Within ML-r2SCAN, Sc4SnGeO2 (P-6m2) is found to have a shear modulus of 59 GPa.
Within ML-r2SCAN, CaMgHf3C2O3 (R3m) is found to have a formation energy of -2.20 eV per atom.
Within ML-r2SCAN, In-doped Co at 750 K is found to have a free energy of segregation to grain boundaries of -0.68 eV.
BaZnSnGeN4 (Pc) was studied in ML-HSE06, where its predicted band gap equals 2.36 eV.
Within ML-r2SCAN+rVV10, a-MgBaOx (Mg:Ba = 86:14) (remark: a learned potential made the glass) is found to have a Young's modulus of 95 GPa.
a-SiO2 with a Ti3Cu overlayer was studied in ML-r2SCAN (remark: a learned potential made the glass; this method failed a lab check), where its effective work function equals 3.83 eV.
Na2TiO3 (C2/c) was studied in ML-r2SCAN, where its hole mass equals 3.19 m_e.
Within ML-r2SCAN+rVV10, Na(110)/Y2SiO5(001) (remark: this method failed a lab check) is found to have a work of separation of 0.71 J/m².
Within ML-r2SCAN, LiCaSnP2O8 (P4/nmm) is found to have a formation energy of -2.47 eV per atom.
an Ir2Si/ZnS(001) Schottky junction was studied in ML-r2SCAN, where its interface energy equals 1.36 J/m².
Within ML-r2SCAN+rVV10, the (301) surface of H4N2SO2 (Fdd2) is found to have an ionization energy of 7.01 eV.
Within ML-r2SCAN, Ba7Sr2AlGa2Ag2 (P-3m1) is found to have a plasma frequency of 1.94 eV.
DyZn3In20AgN3 (R3m) was studied in ML-r2SCAN, where its phonon-limited resistivity at 300 K equals 39.5 μΩ cm.
a-ZrO2 with a crystalline VWN2 overlayer, with 4.5 interfacial O atoms per nm² was studied in ML-r2SCAN (remark: a learned potential made the glass), where its unrelaxed work of separation equals 3.95 J/m².
Within ML-HSE06, Se vacancy in Mg2SeS (P63/mmc) (remark: further charges may be stable) is found to have a transition level above valence band (0/-1) of 3.26 eV.
ZnRuF5 (Immm) was studied in ML-r2SCAN, where its electron effective mass equals 8.8 electron masses.